Estimates, from a fitted model

Columns: ML-estimated band gap [eV]; ML-estimated enthalpy of formation [eV/atom]; ML-estimated bulk modulus [GPa]; ML-estimated thermal conductivity κ [W/(m K)]; ML-estimated static dielectric constant
NaInS1.13Se0.87 | 2.62, -1.03, 45.5, 1.57, 14.3
KBiSnS4 | 1.69, -0.70, 23.9, 0.83, 23.3
K2Pd0.98Mg0.02Cl4 | 1.89, -1.65, 14.5, 1.31, 5.1
Sm2Y6MnCoO15 | 2.15, -3.44, 158, 2.00, 17.1
Cs2TeBr3.68F0.32I2 | 1.80, -1.13, 13.5, 0.326, 8.9
BaIrS1.8Se0.2O9 (P21) | 2.31, -1.74, 48.1, 2.35, 7.6
SrAg2S2 | 2.10, -1.05, 57, 1.08, 13.3
Gd0.4Pr0.6H2NO5 | 4.80, -1.62, 57, 1.35, 8.8
CaAlS2Cl | 4.25, -1.98, 33.8, 2.00, 9.0
Cd0.925Ni0.075O | 2.37, -1.29, 143, 4.68, 18.6
Cs2InGaSe4 | 2.68, -1.13, 18.2, 0.73, 8.1
orthorhombic CdNb2S6 (Pbcn) | 1.33, -0.92, 66, 1.98, 25.8
Eu0.8Sm0.2O | 0.83, -3.23, 103, 1.82, 27.3
Hf3Zn9As10 | 0.54, -0.51, 69, 2.41, 21.0
Fe4Te8Hg2WSe2 | 0.41, -0.21, 31.9, 1.18, 19.9
Ag2CoGeS4 | 1.93, -0.40, 61, 0.76, 9.7
Rb2Cd(GeSe3)2 | 2.17, -0.79, 18.8, 0.61, 9.0
BaMg1.9Os0.1H6 | 2.87, -0.43, 40.6, 3.18, 10.2
CsMn0.99Ba0.01Sb | 0.90, -0.44, 20.1, 2.30, 13.1
AlGa2FeO6 | 2.71, -2.39, 209, 7.3, 14.3
monoclinic K2SnS3 (potassium trithiostannate) (C2/c) | 2.83, -1.10, 18.7, 1.17, 8.3
CuMn2SbTe3.8Se0.2 | 0.85, -0.32, 34.9, 1.18, 22.2
orthorhombic LiTlS (Pnma) | 1.78, -0.84, 21.3, 1.01, 26.5
NaFe3O5 | 1.81, -1.74, 149, 6.4, 17.0